Estimated by a model fitted to DFT

gallium mononitride, pair made of a substitutional Hf impurity at the Ga site and interstitial N / ML-HSE06 hybrid DFT / binding energy (positive if they attract) (Hf_Ga(+1) + N_i(+1) → Hf_Ga–N_i(+2)) -0.49 eV
anatase titanium(IV) oxide (space group I41/amd), pair made of a substitutional Ga impurity at the Ti site and K in an interstitial position / ML-HSE06 hybrid DFT / binding energy (positive if they attract) (between neutral defects) 3.23 eV
aluminium nitride, pair made of C in an interstitial position and H in an interstitial position / surrogate HSE06 hybrid DFT / binding energy (positive if they attract) (C_i(+2) + H_i(+1) → C_i–H_i(+3)) -0.37 eV
baddeleyite-type hafnium(IV) oxide, pair made of a substitutional N impurity at the O site and Co in an interstitial position / ML-HSE06 hybrid DFT / binding energy (positive if they attract) (N_O(+2) + Co_i(+3) → N_O–Co_i(+5)) -0.69 eV
hexagonal lanthanum sesquioxide (space group P-3m1), pair made of a substitutional Ga impurity at the La site and a substitutional Ga impurity at the O site / ML-HSE06 hybrid DFT / binding energy (positive if they attract) (Ga_La(0) + Ga_O(-1) → Ga_La–Ga_O(-1)) 1.58 eV
monoclinic zirconium(IV) oxide, pair made of a substitutional W impurity at the Zr site and Li in an interstitial position / surrogate HSE06 hybrid DFT / binding energy (positive if they attract) (W_Zr(-1) + Li_i(+1) → W_Zr–Li_i(0)) 0.47 eV
carbon (space group Fd-3m), pair made of Si at a substitutional site and F in an interstitial position / ML-HSE06 hybrid DFT / binding energy (positive if they attract) (between neutral defects) 0.55 eV
beta-Ga2O3 (space group C2/m), Ba on Ga's site next to Si on O's site / ML-predicted HSE06 hybrid DFT / binding energy (positive if they attract) (between neutral defects) 2.38 eV
alpha-quartz silicon(IV) oxide, pair made of a substitutional Sr impurity at the Si site and a Si vacancy defect / surrogate HSE06 hybrid DFT / binding energy (positive if they attract) (Sr_Si(-2) + v_Si(0) → Sr_Si–v_Si(-2)) 3.59 eV
3C-carborundum, pair made of a substitutional Au impurity at the C site and C on the Si site / surrogate HSE06 hybrid DFT / binding energy (positive if they attract) (Au_C(+1) + C_Si(0) → Au_C–C_Si(+1)) 2.11 eV
α-Al2O3 (space group R-3c), B on Al's site next to interstitial vanadium (V, which isn't a vacancy) / estimated HSE06 hybrid DFT / binding energy (positive if they attract) (between neutral defects) 1.98 eV
zircon-type hafnium(IV) silicate, pair made of a substitutional In impurity at the Hf site and a substitutional Ti impurity at the Si site / estimated HSE06 hybrid DFT / binding energy (positive if they attract) (In_Hf(0) + Ti_Si(0) → In_Hf–Ti_Si(0)) 0.31 eV
germanium, pair made of Al at a substitutional site and Cl at a substitutional site / ML-estimated HSE06 hybrid DFT / binding energy (positive if they attract) (Al_Ge(-1) + Cl_Ge(+2) → Al_Ge–Cl_Ge(+1)) 1.35 eV
ordered Hf0.5Zr0.5O2 (space group Pc), pair made of a substitutional Si impurity at the Hf site and Li in an interstitial position, atomically ordered alloy / ML-estimated HSE06 hybrid DFT / binding energy (positive if they attract) (Si_Hf(0) + Li_i(+1) → Si_Hf–Li_i(+1)) 0.85 eV
boron nitride (space group F-43m), pair made of Cl in an interstitial position and Co in an interstitial position / ML-predicted HSE06 hybrid DFT / binding energy (positive if they attract) (between neutral defects) 2.4 eV
elemental silicon, pair made of S at a substitutional site and Co in an interstitial position / ML-predicted HSE06 hybrid DFT / binding energy (positive if they attract) (between neutral defects) 0.98 eV
2H-moly disulfide (space group P63/mmc), pair made of a substitutional O impurity at the S site and a substitutional Sr impurity at the Mo site / ML-estimated HSE06 hybrid DFT / binding energy (positive if they attract) (between neutral defects) 1.18 eV
zirconium(IV) silicate (space group I41/amd), pair made of a Si vacancy defect and Ni in an interstitial position / ML-estimated HSE06 hybrid DFT / binding energy (positive if they attract) (v_Si(-1) + Ni_i(+1) → v_Si–Ni_i(0)) 4.07 eV
gallium monoarsenide, pair made of a substitutional Y impurity at the Ga site and an As vacancy defect / surrogate HSE06 hybrid DFT / binding energy (positive if they attract) (Y_Ga(0) + v_As(-1) + e⁻ → Y_Ga–v_As(-2)) 0.86 eV
tetragonal tin(II) oxide, pair made of a substitutional Fe impurity at the Sn site and a substitutional N impurity at the O site / ML-predicted HSE06 hybrid DFT / binding energy (positive if they attract) (Fermi level at the conduction band's bottom) 0.22 eV
zinc monoxide, pair made of a substitutional Ag impurity at the Zn site and a substitutional As impurity at the Zn site / surrogate HSE06 hybrid DFT / binding energy (positive if they attract) (Ag_Zn(-1) + As_Zn(+3) → Ag_Zn–As_Zn(+2)) 1.58 eV
sinoite (disilicon dinitride oxide), pair made of a substitutional Na impurity at the Si site and a substitutional P impurity at the N site / ML-predicted HSE06 hybrid DFT / binding energy (positive if they attract) (Na_Si(-3) + P_N(0) → Na_Si–P_N(-3)) 0.38 eV